We used a machine-learned model to estimate what the named method would give for every value below; these are not calculations or measurements. Some random noise has been added.

In the estimated HSE06 description of Zr on Ge's site next to interstitial Pt in zinc-blende SiGe (F-43m, an ordered alloy), the binding energy (positive if they attract) (between neutral defects) is 2.6 eV.
Estimated HSE06 puts the E_b (energy released on pairing) for neutral pair from neutral constituents for Ru in an interstitial position next to Ag at the Si position in zinc-blende Si₀.₅Ge₀.₅ (ordered alloy structure) at 2.0 eV.
The estimated HSE06 binding energy (positive if bound) for neutral pair from neutral constituents for Br incorporated on the Si sublattice neighboring Ga incorporated on the Si sublattice in zinc-blende Si0.5Ge0.5 (chemically ordered alloy) is 1.5 eV.
Turning to the Mg4V cluster in diamond cubic elemental silicon with interstitial W attached (remark: all defects neutral), the estimated HSE06 incremental interstitial binding energy amounts to 2.3 eV.
Estimated HSE06 puts the incremental binding energy (separate cluster and interstitial minus the combined complex, all neutral) for Cl at an interstitial site attached to the vacancy-dopant cluster SeV in diamond cubic Si (Fd-3m) at 3.7 eV.
Note on Y on Si's site next to interstitial Nb in zinc-blende SiGe (F-43m, an ordered alloy): E_bind (neutral pair from neutral constituents, > 0 is attractive) with estimated HSE06 is 1.7 eV.
For the defect in silicon made by adding an interstitial Ag atom to the dopant-decorated vacancy Zn4V, the estimated HSE06 interstitial binding energy (relative to the existing neutral cluster and a distant neutral interstitial, positive if bound) is 2.9 eV.
With the estimated HSE06 functional, the binding energy (positive if they attract) (between neutral defects) for Re on Ge's site next to interstitial F in diamond-cubic Ge (Fd-3m) works out to 1.34 eV.
The value we adopt for the estimated HSE06 binding energy (positive if they attract) (between neutral defects) of the gold–nickel complex (Au_Ge–Ni_Ge) in zinc-blende Si₀.₅Ge₀.₅ (modeled as an ordered alloy) is 0.2 eV.
Estimated HSE06 predicts the attachment energy (one extra neutral interstitial joining a neutral cluster, positive if bound) for Fe at an interstitial site added to a monovacancy with one As substituted in its first shell in Si (elemental silicon) to be 3.7 eV.
For the Ba$_{\mathrm{Si}}$-N$_{\mathrm{Si}}$ complex in silicon-I, the E$_{bind}$ (positive means attraction) for neutral pair from neutral constituents at the estimated HSE06 level of theory is about 3.2 eV.
For the trapping energy (energy released when the neutral cluster binds one more neutral interstitial) for a vacant site bordered by three In in substitutional positions in diamond cubic Si with interstitial Pd attached, the estimated HSE06 value is 1.9 eV.
If you need the E_bind (positive if bound) for neutral defects for substitutional F paired with interstitial Cr (F(Si)–Cr(i)) in diamond cubic Si, estimated HSE06 gives 2.26 eV.
